Estimated by a model fitted to DFT

crystal  space group  system  functional  result
HfO2  Pca21  (V_O + Mn_i) complex  estimated HSE06  binding energy of the complex (> 0 is attractive) for Fermi level at the host's own trapped hole's level -1.41 eV
HfO4Zr  Pc  (Fe_Zr + P_O) complex, modeled as an ordered alloy  ML-HSE06  binding energy of the complex (> 0 is attractive) for Fe_Zr^1- + P_O^1+ → (Fe_Zr–P_O)^0 1.43 eV
rock-salt MgO  -  (B_Mg + Cr_i) complex  ML-predicted HSE06  binding energy of the complex (> 0 is attractive) for Fermi energy at the valence band edge 0.13 eV
4H-CSi  -  (B_C + N_i) complex  estimated HSE06  binding energy of the complex (> 0 is attractive) for neutral pair from neutral constituents 2.21 eV
GaInO4Zn  P2/m  (Re_Zn + W_Ga) complex, modeled as an ordered alloy  ML-estimated HSE06  binding energy of the complex (> 0 is attractive) for Re_Zn^2+ + W_Ga^2+ → (Re_Zn–W_Ga)^4+ -1 eV
C  Fd-3m  (Be_C + Be_C) complex  estimated HSE06  binding energy of the complex (> 0 is attractive) for Be_C^2- + Be_C^1- → (Be_C–Be_C)^3- -1.48 eV
wurtzite GaN  P63mc  (F_N + N_i) complex  ML-estimated HSE06  binding energy of the complex (> 0 is attractive) for F_N^2+ + N_i^0 → (F_N–N_i)^2+ 0.75 eV
beta-Ga2O3  C2/m  C on O's site next to interstitial Fe  ML-estimated HSE06  binding energy of the complex (> 0 is attractive) for C_O^4+ + Fe_i^2+ → (C_O–Fe_i)^6+ -1.9 eV
alpha-quartz GeO2  P3121  (Cd_Ge + Mg_Ge) complex  ML-predicted HSE06  binding energy of the complex (> 0 is attractive) for Cd_Ge^0 + Mg_Ge^1+ → (Cd_Ge–Mg_Ge)^1+ 2.21 eV
diamond cubic Si  -  (Ge_Si + P_Si) complex  surrogate HSE06  binding energy of the complex (> 0 is attractive) for Ge_Si^0 + P_Si^1+ → (Ge_Si–P_Si)^1+ -0.01 eV
anatase TiO2  I41/amd  Ge on Ti's site next to N on O's site  ML-estimated HSE06  binding energy of the complex (> 0 is attractive) for neutral pair from neutral constituents 0.26 eV
alpha-quartz SiO2  P3221  interstitial H next to interstitial Li  ML-estimated HSE06  binding energy of the complex (> 0 is attractive) for Fermi energy at the conduction band edge -0.13 eV
α-Al2O3  R-3c  (Te_O + Cu_i) complex  surrogate HSE06  binding energy of the complex (> 0 is attractive) for Fermi energy at the conduction band edge 1.03 eV
bixbyite In2O3  Ia-3  Al on In's site next to interstitial Cr  estimated HSE06  binding energy of the complex (> 0 is attractive) for neutral pair from neutral constituents 0.4 eV
diamond-cubic Ge  Fd-3m  (F_Ge + In_Ge) complex  ML-HSE06  binding energy of the complex (> 0 is attractive) for F_Ge^0 + In_Ge^1- → (F_Ge–In_Ge)^1- 1.28 eV
2H-AlN  -  (C_N + Zn_Al) complex  ML-HSE06  binding energy of the complex (> 0 is attractive) for C_N^1+ + Zn_Al^1+ → (C_N–Zn_Al)^2+ 2.45 eV
zinc-blende GaAs  F-43m  vacancy of Ga next to interstitial Cr  ML-predicted HSE06  binding energy of the complex (> 0 is attractive) for V_Ga^2- + Cr_i^1+ → (V_Ga–Cr_i)^1- 2.2 eV